# Approximate values from a learned model for materials that may not exist (not simulated directly)

With ML-r²SCAN+rVV10, we obtain for amorphous Ge24Sb23Se53 (remark: a learned potential made the glass) a formation energy of -0.13 eV/atom.